## non-crystalline Te0.4S0.31Si0.13Sb0.09As0.07
an ML model of a learned potential results
density ρ: 4.11 g/cm^3

## MgAlPSe (R3m, rhombohedral), interstitial Se diffusion, path: the easiest
ML-HSE06 on a learned potential's paths results
diffusion barrier: 0.64 eV

## Pt-Ag-Cd compound Pt2AgCd (R-3m, rhombohedral), (01-12)-oriented surface
ML-r2SCAN+rVV10 results
surface formation energy: 1.57 J/m²

## Lu3Si5/Ga2AsP(110) Schottky contact
ML-DFT-r2SCAN results
interfacial energy per unit area (γ_int): 0.04 J/m²

## amorphous Ta49Ge41Ti10 oxide
ML-r2SCAN+rVV10 results
remark: a learned potential made the glass
ΔE_f: -2.55 eV atom⁻¹

## Fe3Ni4B (R-3m), (01-12) surface
ML-DFT-r2SCAN results
ΔE_Cl* (r2SCAN): -1.81 eV

## amorphous Zn61Ge24Si15 oxide
ML-r2SCAN+rVV10 results
remark: a learned potential made the glass
density ρ: 4.66 g/cm^3

## Y8GeSi7O28 (Cm)
ML-DFT-r2SCAN results
shear modulus: 57 GPa